Machine-learning estimates, not calculations

Calculations on scandium substituting for silicon next to a copper atom at an interstitial site in α-quartz SiO2 with surrogate HSE06 yield a binding energy (positive if they attract) (Sc_Si(-1) + Cu_i(-1) → Sc_Si–Cu_i(-2)) of -0.11 eV.

With ML-HSE06, we obtain for the B_Al-B_Al pair in alpha-Al2O3 (space group R-3c) an association energy for B_Al(+1) + B_Al(+1) → B_Al–B_Al(+2) of 0.81 eV.

With ML-predicted HSE06, we obtain for F on Si's site next to Sc on Ge's site in SiGe, ordered as zinc blende (the real alloy is random) a binding energy (positive if they attract) (Fermi level at mid-gap) of 1.79 eV.

With estimated HSE06, we obtain for one Be atom in place of a host Si atom adjacent to one C atom in place of a host N atom in orthorhombic Si2N2O a binding energy (positive if they attract) (between neutral defects) of 1.32 eV.

Calculations on nitrogen replacing a sulfur atom next to a V_Mo vacancy in bulk 2H-MoS2 with ML-estimated HSE06 yield a binding energy (positive if they attract) (N_S(0) + v_Mo(0) → N_S–v_Mo(0)) of 0.45 eV.

Calculations on a Lu_Hf substitution paired with P at an O site in polar orthorhombic HfO2 (space group Pca21) with surrogate HSE06 yield an association energy for Lu_Hf(-1) + P_O(+7) → Lu_Hf–P_O(+6) of 1.55 eV.

With ML-predicted HSE06, we obtain for the first-neighbour pair formed by P occupying one N site and W at a site normally held by Ga in wurtzite GaN a binding energy (positive if they attract) (P_N(0) + W_Ga(+2) → P_N–W_Ga(+2)) of 0.35 eV.

With estimated HSE06 hybrid DFT, we obtain for a substitutional vanadium impurity next to a substitutional Sb impurity in diamond cubic Si a complex binding energy (neutral defects, energy cost of separating the pair) of 0.94 eV.

With estimated HSE06, we obtain for a complex of a single Cl interstitial and interstitial Be at nearest-neighbour separation in 4H-SiC a binding energy evaluated at the conduction band's bottom of 0.89 eV.

Calculations on N on the B site beside a Lu_B substitution in bulk hexagonal BN with estimated HSE06 yield a binding energy in the neutral charge state of 1.29 eV.

With ML-estimated HSE06, we obtain for the Al_C-I_C pair in diamond a binding energy associated with Al_C(-1) + I_C(+1) → Al_C–I_C(0) of 1.93 eV.

Calculations on N occupying one O site paired with the O_i defect at nearest-neighbour distance in β-Ga2O3 with surrogate HSE06 yield a binding energy (positive if they attract) (N_O(+3) + O_i(+1) → N_O–O_i(+4)) of 1.32 eV.

With surrogate HSE06, we obtain for niobium substituting for gallium beside sodium on the gallium site in zinc-blende GaSb a binding energy evaluated at the conduction band's bottom of 0.02 eV.

With estimated HSE06, we obtain for one H atom in an interstitial position immediately neighbouring the Ge-on-In substitution in InGaZnO4 (space group P2/m) (an ordered alloy) a binding energy for E_F pinned at mid-gap of -0.18 eV.

Calculations on Sc on Ti's site next to Si on Ti's site in antiferrodistortive SrTiO3 with ML-estimated HSE06 yield a binding energy (positive if they attract) (Fermi level at the conduction band's bottom) of -0.1 eV.

With surrogate HSE06, we obtain for a complex of As at a site normally held by Zr and Al occupying one Hf site at nearest-neighbour separation in HfZrO4 (space group Pc) (an ordered alloy) a binding energy for E_F pinned at mid-gap of 0.53 eV.